Machine-learning estimates, not calculations

ML-estimated HSE06 hybrid DFT run on wurtzite ZnO (P63mc), Cu on Zn's site next to Cu on Zn's site finished: binding energy of the complex ((Cu(Zn)-Cu(Zn)) (q = -1) from Cu(Zn) (q = 0) + Cu(Zn) (q = 0) + e⁻, positive if bound) = 0.22 eV
ML-HSE06 hybrid DFT run on Ge, complex of a substitutional zinc impurity and a substitutional tin impurity finished: binding energy of the complex (EF at midgap, positive if bound) = -0.08 eV
ML-estimated HSE06 hybrid DFT run on corundum (Al2O3), complex of copper at an interstitial site and beryllium on the aluminum site (remark: shallow levels aren't counted) finished: transition level ε(2+/1+) measured from the VBM = 1.18 eV
ML-HSE06 hybrid DFT run on alpha-quartz SiO2 (P3221, no. 154), complex of copper on the silicon site and beryllium on the silicon site (remark: shallow levels aren't counted) finished: transition level ε(3−/4−) measured from the VBM = 4.61 eV
ML-estimated HSE06 hybrid DFT run on 2H-MoS2 (P63/mmc, no. 194), complex of nitrogen on the sulfur site and manganese on the molybdenum site (remark: shallow levels aren't counted) finished: transition level ε(1−/2−) measured from the VBM = 1.4 eV
ML-predicted HSE06 hybrid DFT run on monoclinic Ga2O3, complex of antimony on the gallium site and aluminum on the gallium site finished: binding energy of the complex ((Al(Ga)-Sb(Ga)) (q = +2) from Al(Ga) (q = 0) + Sb(Ga) (q = +2), positive if bound) = 0.03 eV
ML-estimated HSE06 hybrid DFT run on GaSb, complex of beryllium at an interstitial site and selenium on the antimony site finished: binding energy of the complex (neutral pair from neutral constituents, positive if bound) = 0.47 eV
ML-HSE06 hybrid DFT run on AlN, complex of tantalum on the aluminum site and boron on the aluminum site (remark: shallow levels aren't counted) finished: transition level ε(2+/1+) measured down from the CBM = 2.08 eV
ML-r2SCAN meta-GGA run on zircon-type HfSiO4, diffusion of interstitial gold, q=+2 finished: migration barrier = 0.55 eV
ML-r2SCAN meta-GGA run on rutile SnO2, diffusion of interstitial vanadium, q=+2 finished: migration barrier = 0.92 eV
surrogate r2SCAN meta-GGA run on ZnSe, diffusion of interstitial phosphorus, q=+1 finished: migration barrier = 0.72 eV
ML-estimated HSE06 hybrid DFT run on 4H-SiC (P63mc, no. 186), complex of fluorine at an interstitial site and magnesium on the silicon site (remark: shallow levels aren't counted) finished: transition level ε(1−/3−) measured from the VBM = 2.28 eV
ML-HSE06 hybrid DFT run on monoclinic ZrO2, complex of interstitial oxygen and rhenium on the zirconium site (remark: shallow levels aren't counted) finished: transition level ε(1+/0) measured from the VBM = 2.44 eV
ML-estimated HSE06 hybrid DFT run on cubic BAs, complex of silicon on the arsenic site and niobium on the boron site (remark: shallow levels aren't counted) finished: transition level ε(1+/0) measured from the VBM = 1.08 eV
surrogate HSE06 hybrid DFT run on sinoite (Si2N2O), complex of hydrogen at an interstitial site and hafnium on the silicon site finished: binding energy of the complex (EF at the VBM, positive if bound) = 0.48 eV
ML-HSE06 hybrid DFT run on o-HfO2 (Pca21, no. 29), complex of sodium at an interstitial site and magnesium on the hafnium site finished: binding energy of the complex ((Mg(Hf)-Na(i)) (q = +1) from Mg(Hf) (q = 0) + Na(i) (q = +1), positive if bound) = 0.65 eV
ML-HSE06 hybrid DFT run on rutile GeO2 (P42/mnm), Se on O's site next to interstitial N finished: binding energy of the complex ((Se(O)-N(i)) (q = +3) from Se(O) (q = +1) + N(i) (q = +2), positive if bound) = 0.4 eV
ML-estimated HSE06 hybrid DFT run on InP, complex of an indium vacancy defect and nitrogen on the phosphorus site (remark: shallow levels aren't counted) finished: transition level ε(1−/2−) measured from the VBM = 0.65 eV
surrogate HSE06 hybrid DFT run on GaN, complex of rhenium on the gallium site and lithium on the gallium site finished: binding energy of the complex ((Li(Ga)-Re(Ga)) (q = +1) from Li(Ga) (q = -1) + Re(Ga) (q = +2), positive if bound) = 2.3 eV
ML-predicted HSE06 hybrid DFT run on Si, complex of a substitutional palladium impurity and a substitutional gallium impurity (remark: shallow levels aren't counted) finished: acceptor ionization energy (0/1−) = 0.78 eV
ML-estimated HSE06 hybrid DFT run on ZrSiO4 (I41/amd), Sr on Zr's site next to a vacancy of O finished: binding energy of the complex (EF at the VBM, positive if bound) = 0.7 eV
ML-predicted HSE06 hybrid DFT run on ordered Hf0.5Zr0.5O2 (Pc, no. 7), complex of interstitial zirconium and an oxygen vacancy defect, ordered alloy structure (remark: shallow levels aren't counted) finished: transition level ε(1+/0) measured from the VBM = 4.32 eV
ML-r2SCAN meta-GGA run on ordered zinc-blende Si0.5Ge0.5, diffusion of interstitial phosphorus, q=0 finished: migration barrier = 0.64 eV
ML-HSE06 hybrid DFT run on β-Si3N4 (P63/m), Be on Si's site next to Sc on Si's site finished: binding energy of the complex ((Be(Si)-Sc(Si)) (q = 0) from Be(Si) (q = 0) + Sc(Si) (q = 0), positive if bound) = 1.25 eV
ML-predicted HSE06 hybrid DFT run on zinc-blende GaAs (F-43m), O on As's site next to O on As's site finished: binding energy of the complex (EF at the CBM, positive if bound) = 0.4 eV
surrogate HSE06 hybrid DFT run on c-In2O3, complex of hafnium on the indium site and iron on the indium site finished: binding energy of the complex ((Fe(In)-Hf(In)) (q = +2) from Fe(In) (q = +1) + Hf(In) (q = +1), positive if bound) = -0.19 eV
ML-estimated HSE06 hybrid DFT run on CuAu-I ordered InGaAs2 (P-4m2), C on In's site next to Cl on As's site, an ordered alloy finished: binding energy of the complex (neutral pair from neutral constituents, positive if bound) = 0.97 eV
surrogate HSE06 hybrid DFT run on Cu2O (Pn-3m), Mg on Cu's site next to interstitial F finished: binding energy of the complex (EF at midgap, positive if bound) = 1.14 eV
surrogate HSE06 hybrid DFT run on CdTe (F-43m), W migration by the vacancy mechanism, zinc-blende, on Cd's site, paired with a vacancy of Cd, charge +2 finished: migration barrier = 1.82 eV
ML-predicted r2SCAN meta-GGA run on garnet Y3Al5O12, vacancy-mediated chlorine diffusion on the oxygen sublattice, q=+1 finished: migration barrier = 3.44 eV
ML-predicted HSE06 hybrid DFT run on wurtzite BeO (P63mc, no. 186), complex of cobalt at an interstitial site and fluorine on the oxygen site (remark: shallow levels aren't counted) finished: transition level ε(4+/3+) measured from the VBM = 0.22 eV
ML-predicted r2SCAN meta-GGA run on fluorite-type CoSi2, vacancy-mediated manganese diffusion on the silicon sublattice finished: migration barrier = 1.84 eV